Properties predicted by machine learning for possibly hypothetical materials (not first-principles results).

PtSb (10-10) (P6<sub>3</sub>/mmc)/GaOF (0001) (R-3m) interface by ML-r2SCAN+rVV10 with HSE06 band edges (remark: this method failed a lab check) => electron barrier 0.72 eV
rhombohedral Cs<sub>2</sub>Sc<sub>2</sub>Se in R-3m by ML-r2SCAN => shear modulus 5.7 GPa
trigonal InKBr<sub>3</sub> in P-3, Se<sub>Br</sub>, growth conditions most conducive to defect formation by ML-r2SCAN+rVV10 with HSE06 band edges (remark: further charges may be stable) => formation energy with Fermi level in mid gap 1.10 eV
tetragonal BeCu<sub>2</sub>GeS<sub>4</sub> in I-4, germanium vacancy diffusion, ion charge: 2, path: the easiest by ML-HSE06 on a learned potential's paths => migration barrier 1.42 eV
hexagonal CoNb<sub>5</sub>TiGe<sub>5</sub> in P-6m2 by ML-TASK => estimated band gap 0.00 eV
ErAs/AlSb (001) by ML-r2SCAN => interface energy 0.79 J/m²
tetragonal Ni<sub>4</sub>TiHf<sub>2</sub>Sb<sub>4</sub> in I-42m by ML-GW (G0W0 from r2SCAN) => estimated band gap 0.83 eV
monoclinic lanthanum pyrosilicate (La<sub>2</sub>Si<sub>2</sub>O<sub>7</sub>) in P2<sub>1</sub>/m, (010) surface plane, from the bulk band edges by ML-HSE06 => ionization energy 7.47 eV
NiGe (210) covered by Al<sub>3</sub>Sc (111) by ML-r2SCAN+rVV10 (remark: this method failed a lab check) => work of separation 2.33 J/m²
orthorhombic yttrium oxyorthosilicate (Y<sub>2</sub>SiO<sub>5</sub>) in Pnma, Y<sub>i</sub> by ML-HSE06 (remark: further charges may be stable) => transition level above valence band (+1/0) 5.52 eV
a-B<sub>0.6</sub>Mg<sub>0.4</sub>O<sub>1.3</sub>/1L-MoS<sub>2</sub> by ML-r2SCAN with hybrid band edges (remark: a learned potential made the glass; this method failed a lab check) => electron barrier 3.36 eV
WSi<sub>2</sub> (110) (I4/mmm)/GeO<sub>2</sub> (100) (P4<sub>2</sub>/mnm) interface by ML-r2SCAN+rVV10 (remark: this method failed a lab check) => work of separation 1.57 J/m²
orthorhombic Sn<sub>6</sub>Zn<sub>6</sub>Ra<sub>2</sub>BaO<sub>21</sub> in Pmna by ML-r2SCAN => energy of formation -1.98 eV/atom
As2O2Se in P-3 by ML-r2SCAN+rVV10 => estimated band gap 1.97 eV
Er<sub>3</sub>Si<sub>5</sub>/AlGaN<sub>2</sub> (10-10) by ML-r2SCAN => interface energy 0.23 J/m²
Pt(001) on C(110) (diamond structure) by ML-r2SCAN+rVV10 (remark: this method failed a lab check) => work of separation 4.66 J/m²
non-crystalline La<sub>0.62</sub>Ta<sub>0.21</sub>Si<sub>0.11</sub>Sr<sub>0.06</sub>O<sub>1.73</sub> by ML-r2SCAN (remark: a learned potential made the glass) => formation energy -3.42 eV/atom
CaLaAl5Ga5Pt4 in Pm by ML-r2SCAN => plasma frequency 4.18 eV
cubic iridium (Ir) in Fm-3m, dilute-limit Ca incorporation by ML-r2SCAN => heat of solution from its element 0.84 eV
P21/m ZrTe3(001) on I4/mmm Nd2O2Te(102) by ML-r2SCAN+rVV10 with HSE06 band edges (remark: this method failed a lab check; 4f levels left out) => electron barrier 2.23 eV
monoclinic LiHCrO<sub>4</sub> (112) surface in P2<sub>1</sub>/c, from the bulk band edges by ML-HSE06 => ionization energy 9.17 eV
hexagonal Zn<sub>4</sub>HfMn in P6/mmm by ML-r2SCAN => plasma frequency 4.00 eV
orthorhombic Au<sub>3</sub>Sn<sub>5</sub>Co<sub>3</sub>Li<sub>2</sub> in C222 by ML-r2SCAN => estimated band gap 0.00 eV
InP in F-43m, interstitial P by ML-HSE06 (remark: further charges may be stable) => transition level above valence band (+1/0) 0.81 eV